ML-r2SCAN+rVV10 predicts that a neutral F vacancy in Cs4HgF5 [I4] (F-rich) has a formation enthalpy of 3.48 eV.
ML-DFT-HSE06 gives YAs₁₅O₂₄ [#6] a high-frequency relative permittivity of 3.57.
ML-DFT-r2SCAN predicts that the (100) surface of ErSiBO5 [P21/c] (remark: 4f levels left out) has an ionization potential of 7.20 eV.
ML-DFT-r2SCAN predicts that BaGd₂PtO₅ [#127] has a ΔE_f of -2.90 eV per atom.
ML-DFT-r2SCAN predicts that paired Mo-on-Ni and Ni-on-Mo antisites in NiMo₂O₇ [#205] (charge: 0) has a site-exchange energy for two neighboring atoms of 4.79 eV.
ML-r2SCAN with HSE06 band edges predicts that Ni on Be's site in BaBe2Si2O7 [Pmn21] (in the growth that favours it most) (remark: further charges may be stable) has a formation energy ΔE_f with the Fermi level at the center of the bandgap of 1.05 eV.
ML-DFT-r2SCAN predicts that paired Mg-on-Sb and Sb-on-Mg antisites in Mg₂Ir₃Sb [#164] (charge: 0) has a site-exchange energy for two neighboring atoms of 0.61 eV.
ML-DFT-r2SCAN predicts that a neutral vacant N site (VN) in Zr₂AlN [#63] (nitrogen chemical potential at its upper limit) has a formation enthalpy of 4.08 eV.
ML-DFT-r2SCAN gives MgWO4 [P4/nbm] a compression modulus of 125 GPa.
ML-r2SCAN+rVV10 predicts that glassy Si-K-Zr-O (cation ratio Si:K:Zr = 75:21:4) (remark: a learned potential made the glass) has an energy of formation of -2.93 eV per atom.
ML-DFT-r2SCAN gives the (01-12) facet of CeSnO₄ [#166] an ionization potential of 6.95 eV.
ML-DFT-r2SCAN predicts that the (100) facet of Li₃ErSc₃HW₈O₃₂ [#2] (remark: 4f levels left out) has an ionization potential of 7.86 eV.